compound; symmetry; theory; result
Ni2AuCa; Fm-3m; ML-r²SCAN; small-sphere absorption in water over the 700–1350 nm range 5.29 μm²/μm³
CaCr2B6; Immm; ML-r²SCAN; highest plasma frequency ωp in any direction 3.63 eV
double perovskite Ca3WO6 (001) grown on orthorhombic FeSe2 (101); -; ML-r2SCAN+rVV10; interface dipole Δ -1.62 eV
ordered Mg0.5Zn0.5S; P-4m2; ML-r2SCAN and r2SCAN+rVV10; refractive index 2.14